Task: estimate the ML-r2SCAN+rVV10 result for hexagonal ScAuGe(0001) surface in No. 187.
Answer: surface energy 1.52 J m⁻²

Task: estimate the ML-DFT-r2SCAN result for hexagonal SmNiMg in No. 189.
Answer: plasma energy 3.36 eV

Q: What does an ML model of a dielectric-dependent hybrid + spin-orbit coupling give for KTa0.25Nb0.75O3/AgTaO3 on Ba0.5Ca0.5TiO3(001) (remark: this method failed a lab check)?
A: The valence band offset of the first layer with respect to the second layer is -0.64 eV.

Q: What does ML-revTPSS give for tetragonal Ca2NiIn8 in No. 123?
A: The predicted band gap is 0.00 eV.

Q: What does ML-DFT-r2SCAN give for tetragonal Nb3Re2Sn2 in No. 129?
A: The plasma energy is 3.22 eV.

Task: estimate the ML-DFT-r2SCAN result for hexagonal HoScB4 in No. 191.
Answer: ρ(300 K) 11.5 micro-ohm cm

Task: estimate the ML-r2SCAN+rVV10 with HSE06 band edges result for F-43m GaN(100) on Fm-3m GeTe(100).
Answer: valence band offset of the film with respect to the substrate -2.51 eV

Task: estimate the ML-DFT-r2SCAN result for tetragonal RbNaBSbO4 in No. 119.
Answer: electron band mass 0.79 m_e

Q: What does ML-r2SCAN+rVV10 give for a-Ga0.58Ge0.14Te0.14Nb0.14Ox (remark: a learned potential made the glass)?
A: The ρ is 4.90 g/cm3.

Q: What does ML-DFT-r2SCAN give for cubic ZrCu2Pd in No. 225?
A: The modulus of rigidity is 34.1 GPa.

Task: estimate the ML-DFT-r2SCAN result for tetragonal YAuOSe in No. 129.
Answer: optical permittivity ε_opt 8.6

Q: What does ML-r2SCAN+rVV10, quasi-harmonic to first order give for rhombohedral La2Te3 in No. 166?
A: The direction-averaged linear expansion coefficient αL(300 K) computed with the r2SCAN functional is 12.9 10⁻⁶/K.

Q: What does ML-DFT-r2SCAN give for monoclinic LaYPt4Sr2 in No. 6?
A: The plasma energy is 3.39 eV.

Task: estimate the ML-RPBE result for orthorhombic ThOs2SiC(010) surface in No. 63.
Answer: Cl adsorption energy (RPBE) -2.06 eV

Task: estimate the ML-DFT (LDA) result for Y4Co2Mo2N7 in Pnma.
Answer: predicted band gap 0.00 eV

Task: estimate the ML-RPBE result for tetragonal CaF12(101) surface in No. 139.
Answer: ΔE_ads(OH) at the RPBE level 1.57 eV

Q: What does ML-HSE06 + spin-orbit coupling give for Cd0.9375Mg0.0625S/Cd0.8125Mg0.1875S0.875Se0.125 on Zn0.125Cd0.875Se(001) (remark: this method failed a lab check)?
A: The valence band offset of the first layer with respect to the second layer is -0.01 eV.

Q: What does ML-HSE06 + spin-orbit coupling give for In0.375Ga0.625As0.125Sb0.875/Hg0.25Zn0.75S on GaSb(110) (remark: this method failed a lab check)?
A: The valence band offset of the first layer with respect to the second layer is 1.30 eV.

Q: What does ML-r2SCAN+rVV10 give for amorphous Si75Mg25 oxynitride with 22% N (remark: a learned potential made the glass)?
A: The ρ is 2.67 g/cm3.

Q: What does ML-r2SCAN+rVV10 give for BL PbBi2Te4 (remark: this method failed a lab check)?
A: The ideal work of separation is 0.307 J m⁻².

Q: What does ML-r2SCAN+rVV10 give for the NbSe2/1L SnS2 contact?
A: The Wad (unrelaxed) is 0.24 J m⁻².

Q: What does ML-DFT-r2SCAN give for PbZr3O8 in I-42m (remark: without LO-TO splitting)?
A: The highest optical phonon frequency at Γ is 678 1/cm.

Task: estimate the ML-r2SCAN+U and HSE06 result for tetragonal Ba3U2SiAsO12 in No. 139.
Answer: static dielectric constant ε0 22.0

Q: What does ML-r2SCAN+rVV10 give for the PdSb2 (111)/CaF2 (111) interface (remark: this method failed a lab check)?
A: The work of separation W_sep is 0.40 J m⁻².